Estimated by a model fitted to DFT

Q: What does ML-predicted DFT-HSE06 give for a titanium dopant on a carbon site complexed with a vanadium dopant on a silicon site in 4H-SiC (remark: shallow levels aren't counted)?
A: The E(+1/0) - E_VBM is 1.38 eV.

Q: What does ML-estimated HSE06 give for Mn migration by the interstitial mechanism in Al2O3 (R-3c) (corundum, charge 0)?
A: The long-range migration barrier is 2.35 eV.

Task: estimate the estimated HSE06 result for substitutional iron on the hafnium sublattice next to phosphorus on the oxygen site in HfO2 (Pca21).
Answer: association energy for Fe_Hf(-1) + P_O(0) → Fe_Hf–P_O(-1) 1.15 eV

Task: estimate the ML-predicted HSE06 result for the Na_Al-P_N complex in wurtzite AlN (remark: shallow levels aren't counted).
Answer: location of ε(0/-1) above the valence band edge 2.19 eV